Surrogate-model predictions

With ML-HSE06 hybrid DFT, we obtain for Co migration by the interstitial mechanism in ZrO2 (space group P21/c) (monoclinic, charge +3) a migration barrier of 3.36 eV.

Calculations on the Cd_Si-H_i associate in low quartz (silicon(IV) oxide) with ML-predicted HSE06 hybrid DFT yield a binding energy for neutral defects (> 0 is attractive) of 6.17 eV.

Calculations on C on O's site next to La on Ga's site in β-Ga2O3 (space group C2/m) with ML-estimated HSE06 hybrid DFT yield a binding energy for (C_O–La_Ga) (q = +2) formed from C_O (q = +2) + La_Ga (q = 0) (> 0 is attractive) of 0.35 eV.

Calculations on the Be_Hf-Lu_Hf associate in m-hafnium(IV) oxide with ML-estimated HSE06 hybrid DFT yield a binding energy for n-type limit, EF = Ec (> 0 is attractive) of -0.15 eV.

Calculations on the Ga_O-K_Al associate in alpha-aluminum(III) oxide with estimated HSE06 hybrid DFT yield a binding energy for EF = Ev + Eg/2 (> 0 is attractive) of 2.07 eV.

With ML-estimated HSE06 hybrid DFT, we obtain for the Pd_Si-Si_C associate in 4H-carborundum (space group P63mc) (remark: shallow levels aren't counted) an acceptor ionization energy (0/-) of 1.68 eV.

With estimated HSE06 hybrid DFT, we obtain for the Pd_Si-Li_i associate in elemental silicon-I (remark: shallow levels aren't counted) an acceptor ionization energy (0/-) of 0.92 eV.